ML estimates for possibly hypothetical materials.

| Formula | Symmetry | Functional | Transverse contraction ratio |
|---|---|---|---|
| ThV2Al20 | Fd-3m | ML-r²SCAN | 0.231 |
| RuZr6Sb2 | P-62m, No. 189 | ML-r²SCAN | 0.289 |
| Sn3SbAs | C2/m, No. 12 | ML-r2SCAN+rVV10 | 0.278 |
| Zn4CaSe6 | P21/m, No. 11 | ML-r2SCAN+U | 0.316 |
| C6H8Cs2O11S2 | P-1 | ML-r2SCAN+rVV10 | 0.326 |
| NbMgPt | P4/nmm | ML-r²SCAN | 0.325 |
| LaCr6Ca2 | C2/m, No. 12 | ML-r²SCAN | 0.250 |
| MnYPrC2 | I-4m2, No. 119 | ML-r²SCAN | 0.275 |